Surrogate-model predictions

Crystal  Functional  Remark  Work of separation [J m⁻²]
V(100) on AgAlTe$_2$(110)  ML-estimated r2SCAN+rVV10  this method failed a lab check: work of separation  2.17
Pnnm OsP2(101) on C2/c Ba2ZnO3(001)  ML-estimated r2SCAN+rVV10  -  1.38
Ag$_2$F(10$\bar{1}$0) on TiW(100) [bcc (100)]  ML-estimated r2SCAN+rVV10  -  3.42
LiH(100) on IrP$_3$(100)  ML-estimated r2SCAN+rVV10  -  0.47